Estimated by a model fitted to DFT

Formula	Functional	Remark	Work of separation (WoS) [J/m^2]
rhombohedral LaCuO₃ (101̄4) grown on tetragonal MoO₂ (101)	ML-predicted r²SCAN+rVV10	-	3.08
P63mc InN(10-10) on R-3m NaN3(01-12)	ML-predicted r²SCAN+rVV10	-	0.97
hexagonal NbSe₂ (0001) grown on trigonal La₂O₂S (0001)	ML-predicted r²SCAN+rVV10	this method failed a lab check: work of separation	0.5
orthorhombic CrB (111) grown on tetragonal AlInAs₂ (100) [zincblende (110)]	ML-predicted r²SCAN+rVV10	this method failed a lab check: work of separation	1.81